Machine-learning estimates, not calculations

Q: What does ML-predicted r²SCAN+rVV10 give for Pt(001) on TiB(101) (FeB structure) (remark: this method has passed no lab check, and failed one on pairs that react)?
A: The work of separation is 5.15 J/m².

Q: What does ML-predicted r²SCAN+rVV10 give for hexagonal Nb2AlC(0001) on top of orthorhombic IrSi(101)?
A: The work of separation is 4.76 J/m².

Task: estimate the ML-predicted r²SCAN+rVV10 result for trigonal PtSe2(0001) on top of tetragonal TiSb2(101).
Answer: work of separation 0.72 J/m²

Task: estimate the ML-predicted r²SCAN+rVV10 result for P63/mmc PdTe(10-10) on Pm-3m SrTiO3(100) (remark: this method failed a lab check: work of separation).
Answer: work of separation 0.51 J/m²

Task: estimate the ML-predicted r²SCAN+rVV10 result for hexagonal V2AlC(0001) on top of TiSi2(021) [Cmcm].
Answer: work of separation 4.41 J/m²

Task: estimate the ML-predicted r²SCAN+rVV10 result for a film of Mo(110) on B-terminated aluminium diboride-structured YB2(0001) (remark: this method has passed no lab check, and failed one on pairs that react).
Answer: work of separation 6.27 J/m²

Q: What does ML-predicted r²SCAN+rVV10 give for tetragonal CaZnF4(101) on top of rhombohedral RbNdSe2(10-14)?
A: The work of separation is 0.86 J/m².

Task: estimate the ML-predicted r²SCAN+rVV10 result for hexagonal Nb3S4(11-20) on top of hexagonal YB2(11-20).
Answer: work of separation 1.47 J/m²

Q: What does ML-predicted r²SCAN+rVV10 give for Na(110) on HfO2(111) (baddeleyite structure) (remark: this method failed a lab check: a work of adhesion's change between two substrates)?
A: The work of separation is 0.68 J/m².

Q: What does ML-predicted r²SCAN+rVV10 give for hexagonal Hf5Si3(10-10) on top of tetragonal Si3Ge(112) [diamond structure (110)] (remark: this method failed a lab check: work of separation)?
A: The work of separation is 3.54 J/m².

Q: What does ML-predicted r²SCAN+rVV10 give for orthorhombic BaSiO3(001) on top of tetragonal MgF2(101)?
A: The work of separation is 0.99 J/m².

Task: estimate the ML-predicted r²SCAN+rVV10 result for a film of Cr(110) on spinel-structured ZnAl2O4(001) (remark: this method failed a lab check: a work of adhesion's change between two substrates).
Answer: work of separation 1.58 J/m²

Task: estimate the ML-predicted r²SCAN+rVV10 result for cubic YZn(100) on top of orthorhombic Y4C5(110).
Answer: work of separation 2.29 J/m²

Task: estimate the ML-predicted r²SCAN+rVV10 result for tetragonal BaWO4(101) on top of rhombohedral Ge4As2Te7(0001).
Answer: work of separation 0.3 J/m²

Q: What does ML-predicted r²SCAN+rVV10 give for orthorhombic PdGe(101) on top of cubic Pt(111)?
A: The work of separation is 3.57 J/m².

Task: estimate the ML-predicted r²SCAN+rVV10 result for P63/mmc PtSn(10-11) on I-42d CuAlTe2(001) (remark: this method failed a lab check: work of separation).
Answer: work of separation 1.07 J/m²